Values estimated by a neural network for real and hypothetical materials (not calculations).

ML-r²SCAN+rVV10 predicts that BaMnZnP (barium manganese zinc phosphide) (P4/nmm) has a ratio of absorption cross-section to particle volume for a small sphere suspended in water at wavelengths of 700 to 1350 nm of 8.9 μm²/μm³.

ML-r2SCAN gives Sr3In9Au2 intermetallic (Immm) a ratio of absorption cross-section to particle volume for a small sphere suspended in water at wavelengths of 700 to 1350 nm of 4.09 μm²/μm³.

ML-r2SCAN predicts that CrMnRuSb (chromium manganese ruthenium antimonide) (F-43m) has a ratio of absorption cross-section to particle volume for a small sphere suspended in water at wavelengths of 700 to 1350 nm of 4.20 μm²/μm³.

ML-r2SCAN predicts that Hf6BiAs2P3 (C2/m) has a ratio of absorption cross-section to particle volume for a small sphere suspended in water at wavelengths of 700 to 1350 nm of 5.80 μm²/μm³.

ML-r2SCAN predicts that BaNi4Si12 (barium nickel silicide) (Im-3) has a ratio of absorption cross-section to particle volume for a small sphere suspended in water at wavelengths of 700 to 1350 nm of 4.54 μm²/μm³.

ML-r2SCAN predicts that Ti3W13 intermetallic (Amm2) has a ratio of absorption cross-section to particle volume for a small sphere suspended in water at wavelengths of 700 to 1350 nm of 4.25 μm²/μm³.

ML-r2SCAN predicts that LaPt2I10 (lanthanum platinum iodide) (Fmmm) has a ratio of absorption cross-section to particle volume for a small sphere suspended in water at wavelengths of 700 to 1350 nm of 3.85 μm²/μm³.

ML-r2SCAN predicts that Sr4CaZn5Sn (P-6m2) has a ratio of absorption cross-section to particle volume for a small sphere suspended in water at wavelengths of 700 to 1350 nm of 5.67 μm²/μm³.

ML-r²SCAN+rVV10 gives Sc4Bi2VSe (scandium bismuth vanadium selenide) (P2/m) a ratio of absorption cross-section to particle volume for a small sphere suspended in water at wavelengths of 700 to 1350 nm of 5.30 μm²/μm³.

ML-r2SCAN predicts that Ca2HfAg3Si4 (P-4m2) has a ratio of absorption cross-section to particle volume for a small sphere suspended in water at wavelengths of 700 to 1350 nm of 6.30 μm²/μm³.

ML-r2SCAN predicts that Sr6Si9NiPt3W3 (P4/mmm) has a ratio of absorption cross-section to particle volume for a small sphere suspended in water at wavelengths of 700 to 1350 nm of 5.78 μm²/μm³.

ML-r2SCAN predicts that Co2GaGe (Pm-3m) has a ratio of absorption cross-section to particle volume for a small sphere suspended in water at wavelengths of 700 to 1350 nm of 8.6 μm²/μm³.

ML-r2SCAN gives LiNb2O4 (lithium niobium oxide) (Pnnm) a ratio of absorption cross-section to particle volume for a small sphere suspended in water at wavelengths of 700 to 1350 nm of 6.09 μm²/μm³.

ML-r2SCAN gives ZrAuZnSn (Pmmm) a ratio of absorption cross-section to particle volume for a small sphere suspended in water at wavelengths of 700 to 1350 nm of 6.35 μm²/μm³.

ML-r²SCAN+rVV10 gives Sn5Se4Te (I4/mmm) a ratio of absorption cross-section to particle volume for a small sphere suspended in water at wavelengths of 700 to 1350 nm of 2.08 μm²/μm³.

ML-r2SCAN predicts that Sc2InGa2CuAu2 (R-3m) has a ratio of absorption cross-section to particle volume for a small sphere suspended in water at wavelengths of 700 to 1350 nm of 4.43 μm²/μm³.

ML-r²SCAN+rVV10 gives Fe2NbSe3 (iron niobium selenide) (P21/m) a ratio of absorption cross-section to particle volume for a small sphere suspended in water at wavelengths of 700 to 1350 nm of 3.78 μm²/μm³.

ML-r2SCAN predicts that Ir3Bi2S2 (iridium bismuth sulfide) (P-6) has a ratio of absorption cross-section to particle volume for a small sphere suspended in water at wavelengths of 700 to 1350 nm of 4.54 μm²/μm³.

ML-r2SCAN predicts that Sc3SeIn5 (Cmcm) has a ratio of absorption cross-section to particle volume for a small sphere suspended in water at wavelengths of 700 to 1350 nm of 4.69 μm²/μm³.

ML-r2SCAN predicts that Sc2Al (R-3m) has a ratio of absorption cross-section to particle volume for a small sphere suspended in water at wavelengths of 700 to 1350 nm of 5.39 μm²/μm³.

ML-r2SCAN gives Y2TiRh3 intermetallic (Cmmm) a ratio of absorption cross-section to particle volume for a small sphere suspended in water at wavelengths of 700 to 1350 nm of 6.26 μm²/μm³.

ML-r2SCAN gives TiNbMnRh intermetallic (P4mm) a ratio of absorption cross-section to particle volume for a small sphere suspended in water at wavelengths of 700 to 1350 nm of 3.75 μm²/μm³.

ML-r2SCAN predicts that TiVMoZn (P4mm) has a ratio of absorption cross-section to particle volume for a small sphere suspended in water at wavelengths of 700 to 1350 nm of 3.72 μm²/μm³.

ML-r2SCAN predicts that Ba6Y7Fe2Ge9Pd12Ru2 (C2/m) has a ratio of absorption cross-section to particle volume for a small sphere suspended in water at wavelengths of 700 to 1350 nm of 6.08 μm²/μm³.